Crystal, Theory, Remark, Work of separation W_sep [J/m^2]
D019 Ti3Al(20-21) grown on orthorhombic NiGe(011), ML-r2SCAN+rVV10, this method failed a lab check, 3.4
monoclinic La2SiO5(10-1) grown on tetragonal Cu2CdGeSe4(103), ML-r2SCAN+rVV10, this method failed a lab check, 0.7
cubic YB6(110) grown on delafossite PtCoO2(0001), ML-r2SCAN+rVV10, this method failed a lab check, 5.8
cubic Pd13Te3(100) grown on rhombohedral LaAlO3(01-12), ML-r2SCAN+rVV10, this method failed a lab check, 1.4
orthorhombic CaTiO3(010) grown on rhombohedral NaNO3(10-11), ML-r2SCAN+rVV10, this method failed a lab check, 0.7
Fm-3m SrTe(100) on F-43m InP(110), ML-r2SCAN+rVV10, this method failed a lab check, 0.4
tetragonal WO3(001) grown on monoclinic HfZrO4(001) [ferroelectric hafnia (100)], ML-r2SCAN+rVV10, this method failed a lab check, 1.0
monoclinic Cu2SiSe3(010) grown on orthorhombic perovskite BaTiO3(010), ML-r2SCAN+rVV10, this method failed a lab check, 1.3
cubic ZnSe(100) grown on tetragonal Ga2AsP(100) [zincblende (110)], ML-r2SCAN+rVV10, this method failed a lab check, 0.9
"α-Ta(110) grown on rhombohedral RbTbSe2(10-14), coincidence cell 2", ML-r2SCAN+rVV10, this method failed a lab check, 1.3
"cubic antiperovskite Ca3PN(110) grown on tetragonal InGaAs2(112) [zincblende (110)], coincidence cell 4", ML-r2SCAN+rVV10, this method failed a lab check, 1.0
rhombohedral RbIO3(11-20) grown on trigonal Te(10-10), ML-r2SCAN+rVV10, this method failed a lab check, 0.3
monoclinic Gd3BiO3(100) grown on tetragonal BaTiO3(210), ML-r2SCAN+rVV10, this method failed a lab check, 1.7
orthorhombic Bi2TeO6(010) grown on half-Heusler NbFeSb(100), ML-r2SCAN+rVV10, this method failed a lab check, 2.8
cubic LaMg(100) grown on ferroelectric orthorhombic HfO2(100), ML-r2SCAN+rVV10, this method failed a lab check, 1.8
tetragonal BaTe2(112) grown on rhombohedral RbPrSe2(10-11), ML-r2SCAN+rVV10, this method failed a lab check, 0.6
trigonal CaSb2O6(11-20) grown on scheelite-type CaWO4(001), ML-r2SCAN+rVV10, this method failed a lab check, 1.2
face-centered cubic Rh(100) grown on trigonal Li2ZrF6(10-11), ML-r2SCAN+rVV10, this method failed a lab check, 0.4
hexagonal CdS(11-20) grown on orthorhombic Te2SO7(010), ML-r2SCAN+rVV10, this method failed a lab check, 0.2
cubic LaPt2(100) grown on tetragonal Pt3Ge(101), ML-r2SCAN+rVV10, this method failed a lab check, 3.3
tetragonal InGaAs2(100) [zincblende (110)] grown on orthorhombic SrSnO3(010), ML-r2SCAN+rVV10, this method failed a lab check, 1.1
hexagonal TaSi2(10-11) grown on monoclinic MgMoO4(110), ML-r2SCAN+rVV10, this method failed a lab check, 0.8
I4/mmm Pt2Si(112) on P63mc CdO(10-10), ML-r2SCAN+rVV10, this method failed a lab check, 1.8
rhombohedral Bi(01-12) grown on cubic TaAs(100), ML-r2SCAN+rVV10, this method failed a lab check, 0.8